ML-r2SCAN shifted to the HSE06 gap gives Tl₂LaMnO₆ [P1, triclinic] a static index of refraction (electronic only) of 2.4.
ML-r2SCAN meta-GGA predicts that Mg₅Pt₄Sn [P4/mmm, tetragonal] has an rms electron group velocity at EF of 10 ×10⁵ m/s.